Estimated by a model fitted to DFT

crystal  method  remark  work of separation [J/m^2]
MnBi (10-10) [P63/mmc] with a LuPd (100) [Pm-3m] overlayer  ML-predicted r2SCAN+rVV10  -  1.9
HfB2 (0001) [P6/mmm] with a V3Ge (110) [Pm-3n] overlayer  ML-predicted r2SCAN+rVV10  -  6.4
Sb (0001) on top of Si2N2O (010) (sinoite structure)  ML-predicted r2SCAN+rVV10  this method failed its lab check  0.5
Mo3Ge (110) [Pm-3n] with a TiAl3 (101) [I4/mmm] overlayer  ML-predicted r2SCAN+rVV10  -  4.7